Rough figures, taken from calculations and perturbed at random

{"formula": "alpha-calcium fluoride", "case": "pair made of Y substituting for Ca and La substituting for Ca", "xc": "approximate DFT-HSE06", "pair binding energy for (La_{Ca}-Y_{Ca})[2+] formed from La_{Ca}[+] + Y_{Ca}[+] (energy cost of separating the pair) [eV]": -0.16}
{"formula": "MgO (magnesium oxide)", "sg": "Fm-3m", "case": "pair made of a vacancy on the O sublattice and Na substituting for Mg", "xc": "approximate DFT-HSE06", "pair binding energy for (Na_{Mg}-V_{O})[0] formed from Na_{Mg}[-] + V_{O}[+] (energy cost of separating the pair) [eV]": 0.49}